amorphous La₀.₅₇Hf₀.₂₁Ta₀.₁₇Al₀.₀₅O₁.₇₈ by ML-r2SCAN+rVV10 (remark: a learned potential made the glass) -> formation energy -3.64 eV/atom
amorphous silicon barium oxynitride (Ba/(Si+Ba) = 0.12, N/(N+O) = 0.7) by ML-r2SCAN+rVV10 (remark: a learned potential made the glass) -> formation energy -1.64 eV/atom